Estimates for ideal, clean interfaces

crystal & method & remark & work of separation W$_{sep}$ [J m-2] \\
\hline
tetragonal TlInTe$_{2}$(110) with a cubic Ti$_{3}$AlN(110) overlayer & estimated r2SCAN+rVV10 & this method failed a lab check: work of separation & 2.7 \\